Approximate values from a learned model for known or invented materials (not first-principles results):

| crystal | symmetry | case | functional | remark | result |
|---|---|---|---|---|---|
| Sn(101)/single-layer MoSSe (Se side down) | - | - | ML-r²SCAN+rVV10 with HSE06 band edges | this method failed a lab check | Φ_Bn 0.88 eV |
| Ge2AsSe2 | R-3m | - | ML-r²SCAN+rVV10 | - | E_form -0.12 eV/atom |
| AuIn2(111)/single-layer BiOBr | - | - | ML-r²SCAN+rVV10 | - | unrelaxed W_sep 0.28 J/m^2 |
| YSnSb2Te2 | Cm, monoclinic | - | ML-r²SCAN+rVV10 | - | plasma energy ħω_p 3.23 eV |
| Al6ON5Cl | Cc, monoclinic | - | ML-r2SCAN meta-GGA | - | K_0 113 GPa |
| amorphous hafnium silicon oxynitride (Hf0.79Si0.21O1.687N0.209) | - | - | ML-r2SCAN meta-GGA | a learned potential made the glass | ε(0) 16.2 |
| scandium zirconium nitride Sc2ZrN3 | I4/mcm, tetragonal | (102) surface | ML-BEEF-vdW, on RPBE's structures | - | adsorption energy ΔE_O calculated with the BEEF-vdW functional -0.44 eV |
| Pm-3m KMgF3(110) deposited on I4_1/a BaMoO4(112) | - | - | ML-r²SCAN+rVV10 with HSE06 band edges | - | valence band step from BaMoO4 to KMgF3 -1.90 eV |
| monolayer ZrS2 on Rh(100) | - | - | ML-r²SCAN+rVV10 | - | unrelaxed W_sep 2.31 J/m^2 |
| potassium lead cadmium selenide K2PbCdSe4 | I-42m, tetragonal | calculated at 300 K | ML-r²SCAN+rVV10 | - | lattice thermal conductivity without isotope scattering 1.01 W/m-K |
| C18H12CuN6O4 | P-1, triclinic | - | ML-r²SCAN+rVV10 | - | predicted band gap 1.69 eV |
| a-Si0.41La0.32Ti0.2Ba0.07O1.77 | - | - | ML-r²SCAN+rVV10 | a learned potential made the glass | Young's modulus 75 GPa |
| K4MgCrMo2O12 | P-3 | - | ML-r2SCAN meta-GGA | - | E_form -2.27 eV/atom |
| Ta | P6_3/mmc, hexagonal | Pd in dilute solid solution | ML-r2SCAN meta-GGA | - | dissolution energy from the elemental solute -0.58 eV |
| a-Ga0.73Mg0.27O1.36 | - | - | an ML model of a learned potential | - | volumetric mass density 3.96 g cm⁻³ |
| Ac2BeC2 | I4/mmm | - | ML-r²SCAN, quasi-harmonic to first order | - | average linear CTE at 300 K (r2SCAN) 8.3 ppm/°C |
| sulvanite-type Cu3VSe4 | - | bromine at the selenium position | ML-HSE06 hybrid DFT | further charges may be stable | trap level E_t − E_v (0/−) 1.03 eV |
| ZnIrSiGa | F-43m, cubic | - | ML-r2SCAN meta-GGA | - | plasma energy ħω_p 5.81 eV |
| Y(0001)/Hf-terminated orthorhombic perovskite-structured SrHfO3(010) interface | - | - | ML-r²SCAN+rVV10 | this method failed a lab check | work of separation (WoS) 1.98 J/m^2 |
| Sc2MnAlGaCu | P4_2nm, tetragonal | - | ML-r2SCAN meta-GGA | - | E_form -0.42 eV/atom |
| rubidium gallium telluride RbGaTe | Cmcm, orthorhombic | - | ML-r²SCAN+rVV10 | - | K_0 19.9 GPa |
| R-3m CuAlO2(01-12)/Fm-3m Cu(100) junction, fit 4 | - | - | ML-r²SCAN+rVV10 | this method failed a lab check | work of interfacial separation 1.35 J/m^2 |
| W-Fe-Al compound WFe14Al | P4/mmm, tetragonal | (111) surface | ML-r2SCAN meta-GGA | - | work function Φ 4.22 eV |
| Ti3O3N2 | Cmcm, orthorhombic | hydrogen in an interstitial position | ML-r²SCAN with HSE06 band edges | further charges may be stable | trap level E_t − E_v (+/0) 2.80 eV |